{"compound": "titanium trialuminide (001) on top of MgMoN2(10-12)", "method": "ML-r2SCAN+rVV10 with HSE06 band edges", "remark": "this method failed a lab check", "electron barrier [eV]": 1.07}
{"compound": "palladium diarsenide (100) on top of beryllium selenide (110)", "method": "ML-r2SCAN+rVV10 with HSE06 band edges", "remark": "this method failed a lab check", "electron barrier [eV]": 1.84}
{"compound": "I4/mmm In(001) on R-3c Ga2O3(0001)", "method": "ML-r2SCAN+rVV10 with HSE06 band edges", "remark": "this method failed a lab check", "electron barrier [eV]": 1.11}
{"compound": "iridium oxide (101) on top of cubic cadmium selenide (110), fit 2", "method": "ML-r2SCAN+rVV10 with HSE06 band edges", "remark": "this method failed a lab check", "electron barrier [eV]": 0.16}